These calculated values have been blurred a little, so none is exact

We ran approximate HSE06 on the Nb_Hf–N_i center in monoclinic HfO2 [P21/c] (remark: Nb_Hf–N_i can rearrange into a lower defect) and found that its Ec − ε(0/+2) is 3.29 eV.